Approximate values: calculated results with some random noise added.

According to approximate DFT (r2SCAN), the (+/0) donor level above the valence band for a complex of interstitial oxygen and interstitial oxygen (O_i–O_i) in cubic yttria equals about 0.02 eV.
For the (5+/4+) transition level above the valence band for a complex of nitrogen incorporated on the oxygen sublattice and lanthanum incorporated on the zirconium sublattice (NO–LaZr) in zircon-type ZrSiO4 (remark: La_Zr–N_O(+5) may not be converged; La_Zr–N_O(+4) may not be converged; the host may rearrange around La_Zr–N_O(+4); the host may rearrange around La_Zr–N_O(+5)), the approximate PBE0 value is about 0.85 eV.
Estimated (2+/+) double donor level above the valence band for N on B's site next to a vacancy of B in h-BN (P63/mmc) (remark: N_B–v_B(+2) may not be converged) (approximate PBE0): about 1.1 eV.
The approximate PBE0 value of the (0/3−) transition level above the valence band for F on O's site next to a vacancy of Zr in monoclinic ZrO2 (P21/c) (remark: the host may rearrange around F_O–v_Zr(0); F_O–v_Zr can rearrange into a lower defect) is about 2.05 eV.
In this work, the (4+/2+) transition level above the valence band for C on O's site next to Mg on Hf's site in HfO2 (Pca21) at the approximate PBE0 level is about 2.97 eV.
Within approximate PBE0, the (−/2−) double acceptor level above the valence band for a complex of hydrogen at an interstitial site and titanium incorporated on the silicon sublattice (H_i–Ti_Si) in β-silicon nitride comes to 5.2 eV.
The (0/2−) transition level above the valence band for O on N's site next to interstitial H in Si2N2O (Cmc21) (remark: the host may rearrange around O_N–H_i(-2)), according to approximate DFT (r2SCAN), is 4.98 eV.
The short answer is that the approximate hybrid DFT (HSE06) (0/2−) transition level above the valence band for a complex of scandium incorporated on the hafnium sublattice and lutetium incorporated on the hafnium sublattice (ScHf–LuHf) in monoclinic hafnia (P2_1/c) is 0.8 eV.
The approximate hybrid DFT (HSE06) value of the (2+/+) double donor level above the valence band for a vacancy of O next to a vacancy of O in hexagonal La2O3 (P-3m1) is 4.0 eV.
For the (+/0) donor level above the valence band of a complex of an aluminum vacancy and hafnium incorporated on the aluminum sublattice (VAl–HfAl) in sapphire (aluminum oxide), approximate hybrid DFT (HSE06) yields about 1.0 eV.
Approximate DFT (r2SCAN) | a complex of an oxygen vacancy and carbon incorporated on the oxygen sublattice (VO–CO) in quartz (silica) (P3_221) (remark: C_O–v_O(+1) has rearranged away from the named sites; C_O–v_O(0) has rearranged away from the named sites) | (+/0) donor level above the valence band | about 2.65 eV
Approximate DFT (r2SCAN) predicts the (2+/2−) transition level above the valence band for a complex of nitrogen incorporated on the tellurium sublattice and nitrogen incorporated on the tellurium sublattice (NTe–NTe) in zinc telluride (ZnTe) (remark: the host may rearrange around N_Te–N_Te(+2)) to be 0.67 eV.
Approximate DFT (r2SCAN) predicts the (2+/0) transition level above the valence band for N on O's site next to interstitial Ga in β-Ga2O3 (C2/m) to be 3.76 eV.
Q: What is the approximate hybrid DFT (HSE06) (2−/3−) triple acceptor level above the valence band for a cadmium divacancy (VCd–VCd) in cadmium telluride (CdTe) (remark: v_Cd–v_Cd can rearrange into a lower defect)? A: 1.54 eV.
Note that the approximate DFT (r2SCAN) (2+/0) transition level above the valence band for a complex of nitrogen at an interstitial site and phosphorus incorporated on the carbon sublattice (N_i–P_C) in 4H-silicon carbide is about 0.5 eV.
In the case of a complex of phosphorus incorporated on the nitrogen sublattice and calcium incorporated on the gallium sublattice (PN–CaGa) in gallium nitride (GaN) (remark: Ca_Ga–P_N can rearrange into a lower defect), the (+/0) donor level above the valence band from approximate DFT (r2SCAN) is 0.0 eV.
If approximate hybrid DFT (HSE06) is used for a complex of hydrogen at an interstitial site and indium incorporated on the hafnium sublattice (H_i–In_Hf) in baddeleyite-type hafnia, the resulting (+/0) donor level above the valence band is 0.43 eV.
